Surrogate-model predictions

Task: estimate the estimated HSE06 result for the Be_{i}-Sb_{Si} complex in diamond cubic Si.
Answer: binding energy (neutral pair from neutral constituents, energy released on pairing) 0.37 eV

Q: What does surrogate HSE06 give for W on Hf's site next to interstitial Cr in monoclinic HfO2 (space group P21/c)?
A: The binding energy ((W_{Hf}–Cr_{i})²⁺ from W_{Hf}⁺ + Cr_{i}⁺, energy released on pairing) is 0.31 eV.

Task: estimate the ML-estimated HSE06 result for the Zn_{Al}-Nb_{Al} complex in w-AlN.
Answer: binding energy ((Nb_{Al}–Zn_{Al})⁺ from Nb_{Al}²⁺ + Zn_{Al}⁻, energy released on pairing) 1.19 eV

Task: estimate the estimated HSE06 result for the Re_{Ga}-Li_{Ga} complex in wurtzite GaN (space group P63mc).
Answer: binding energy (neutral pair from neutral constituents, energy released on pairing) 4.57 eV

Task: estimate the estimated HSE06 result for the Cl_{N}-As_{B} complex in h-BN (space group P63/mmc).
Answer: binding energy ((As_{B}–Cl_{N})⁰ from As_{B}⁰ + Cl_{N}⁰, energy released on pairing) 2.89 eV

Task: estimate the ML-HSE06 result for the Be_{i}-Sc_{Si} complex in 4H-SiC (space group P63mc).
Answer: binding energy ((Sc_{Si}–Be_{i})⁻ from Sc_{Si}⁻ + Be_{i}⁰, energy released on pairing) 0.54 eV

Q: What does ML-estimated HSE06 give for the Be_{i}-Ba_{Zr} complex in monoclinic ZrO2 (space group P21/c)?
A: The binding energy (Fermi energy at the conduction band edge, energy released on pairing) is 0.25 eV.

Task: estimate the estimated HSE06 result for the Sr_{In}-F_{O} complex in bixbyite In2O3 (space group Ia-3).
Answer: binding energy (Fermi energy at mid-gap, energy released on pairing) 0.76 eV

Task: estimate the surrogate HSE06 result for the Fe_{i}-C_{i} complex in cubic diamond (C).
Answer: binding energy ((C_{i}–Fe_{i})⁻ from C_{i}⁻ + Fe_{i}⁰, energy released on pairing) 4.67 eV

Q: What does ML-predicted HSE06 give for the Mn_{i}-Ge_{Al} complex in alpha-Al2O3 (space group R-3c)?
A: The binding energy ((Ge_{Al}–Mn_{i})⁺ from Ge_{Al}⁺ + Mn_{i}⁰, energy released on pairing) is 0.66 eV.

Task: estimate the surrogate HSE06 result for the Se_{O}-Ca_{Si} complex in alpha-quartz SiO2.
Answer: binding energy (Fermi energy at mid-gap, energy released on pairing) 1.52 eV

Q: What does ML-predicted HSE06 give for the Ni_{i}-Ge_{Hf} complex in hafnon (HfSiO4)?
A: The binding energy ((Ge_{Hf}–Ni_{i})²⁻ from Ge_{Hf}²⁻ + Ni_{i}⁰, energy released on pairing) is 1.03 eV.

Q: What does ML-predicted HSE06 give for the Zn_{Ge}-S_{Ge} complex in diamond-cubic Ge?
A: The binding energy ((S_{Ge}–Zn_{Ge})⁰ from S_{Ge}²⁺ + Zn_{Ge}²⁻, energy released on pairing) is 1.73 eV.

Q: What does ML-predicted HSE06 give for the K_{i}-V_{Ga} complex in monoclinic Ga2O3?
A: The binding energy ((V_{Ga}–K_{i})⁻ from V_{Ga}²⁻ + K_{i}⁺, energy released on pairing) is 2.36 eV.

Q: What does estimated HSE06 give for the O_{i}-As_{N} complex in β-Si3N4?
A: The binding energy ((As_{N}–O_{i})²⁻ from As_{N}⁰ + O_{i}²⁻, energy released on pairing) is 0.65 eV.

Q: What does ML-HSE06 give for the Be_{i}-Sr_{Zr} complex in Hf1 O4 Zr1 (space group Pc) (atomically ordered alloy)?
A: The binding energy (neutral pair from neutral constituents, energy released on pairing) is 7.31 eV.

Task: estimate the surrogate HSE06 result for the S_{O}-Mg_{Ge} complex in quartz-type GeO2.
Answer: binding energy ((Mg_{Ge}–S_{O})³⁺ from Mg_{Ge}⁺ + S_{O}²⁺, energy released on pairing) 4.83 eV

Task: estimate the surrogate HSE06 result for the Sn_{Cu}-Ca_{Cu} complex in cuprite Cu2O.
Answer: binding energy (neutral pair from neutral constituents, energy released on pairing) 1 eV